Estimates for ideal, clean interfaces

Cu₂ZnSnS₄(100) (I4̄) with a BaO(100) (Fm3̄m) overlayer was studied in ML-estimated r2SCAN+rVV10, where its work of separation equals 0.6 J/m². Pm-3m TbHg(100) on Fm-3m Co(100) was studied in ML-estimated r2SCAN+rVV10, where its work of separation equals 3.46 J/m². Within ML-estimated r2SCAN+rVV10, LiH(100) (Fm3̄m) with a GaAs(100) (F4̄3m) overlayer is found to have a work of separation of 0.57 J/m². Within ML-estimated r2SCAN+rVV10, AlF₃(0001) (R3̄c) with a NbPd₃(112) (I4/mmm) overlayer (remark: this method failed a lab check: work of separation) is found to have a work of separation of 1.08 J/m². SiO₂(101̄0) (P3₂21) with an YbSi₂(101̄1) (P6/mmm) overlayer was studied in ML-estimated r2SCAN+rVV10 (remark: this method failed a lab check: work of separation), where its work of separation equals 2.39 J/m². Within ML-estimated r2SCAN+rVV10, YCuS₂(001) (Pnma) with a Sn(101) (I4₁/amd) overlayer (remark: this method failed a lab check: work of separation) is found to have a work of separation of 0.52 J/m². BaSb₂O₆(112̄0) (P3̄1m) with a MoP(101̄1) (P6̄m2) overlayer was studied in ML-estimated r2SCAN+rVV10 (remark: this method failed a lab check: work of separation), where its work of separation equals 2.08 J/m². Within ML-estimated r2SCAN+rVV10, YScO₃(100) (Pnma) with a ScPtSb(110) (F4̄3m) overlayer is found to have a work of separation of 1.26 J/m². BaMoO₃(110) (Pm3̄m) with a MgAu(111) (Pm3̄m) overlayer was studied in ML-estimated r2SCAN+rVV10, where its work of separation equals 1.19 J/m². Within ML-estimated r2SCAN+rVV10, W₂B(101) (I4/mcm) with a Be(0001) (P6₃/mmc) overlayer is found to have a work of separation of 4.56 J/m². Within ML-estimated r2SCAN+rVV10, Zr₃Al₃C₅(0001) (P6₃/mmc) with a ScB₂(112̄0) (P6/mmm) overlayer is found to have a work of separation of 2.68 J/m². Within ML-estimated r2SCAN+rVV10, GaS(0001) (P6₃/mmc) with a CaAg(010) (Cmcm) overlayer (remark: this method failed a lab check: work of separation) is found to have a work of separation of 0.74 J/m².